Values estimated by a neural network:

With ML-r²SCAN with HSE06 band edges, we obtain for the VB$_2$–BAs(001) interface (remark: this method failed a lab check) an n-type Schottky barrier of 1.23 eV. With ML-r²SCAN with HSE06 band edges, we obtain for PdCu on AlP(110) (remark: this method failed a lab check) an n-type Schottky barrier of 0.84 eV. With ML-r²SCAN with HSE06 band edges, we obtain for PtSn2 on Si(111), with segregated Ir (remark: this method failed a lab check) an n-type Schottky barrier of 0.70 eV. With ML-r²SCAN with HSE06 band edges, we obtain for Hf2Pd on H-terminated diamond(111) (remark: this method failed a lab check) an n-type Schottky barrier of 4.64 eV. With ML-r²SCAN with HSE06 band edges, we obtain for the TiRu–SiGe(100) interface (remark: this method failed a lab check) an n-type Schottky barrier of 0.57 eV. With ML-r²SCAN with HSE06 band edges, we obtain for the ZrZn$_2$–4H-SiC(000$\bar{1}$) interface (remark: this method failed a lab check) an n-type Schottky barrier of 1.61 eV. With ML-r²SCAN with HSE06 band edges, we obtain for the LaZn–InAlAs$_2$(001) interface (remark: this method failed a lab check) an n-type Schottky barrier of 0.12 eV. Calculations on Fe3Pt on BP(110) with ML-r²SCAN with HSE06 band edges (remark: this method failed a lab check) yield an n-type Schottky barrier of 1.24 eV.